Predictions of a model fitted to DFT for real and hypothetical materials.

rhombohedral Y2Lu4Th3Ir3O21 (R3m) was studied in ML-hybrid DFT (HSE06), where its predicted band gap equals 1.39 eV.
tetragonal Ba2Pd17 (P4/m) was studied in ML-DFT (r2SCAN), where its predicted band gap equals 0.00 eV.
the tetragonal ZnMnSe2 (1 0 2) surface (I-42d) was studied in ML-r2SCAN+rVV10, where its ionization energy equals 5.90 eV.
Within ML-r2SCAN+rVV10 with HSE06 band edges, orthorhombic LaYO3 (100) on top of cubic ZnSe (110) is found to have a valence offset (film less substrate) of -1.71 eV.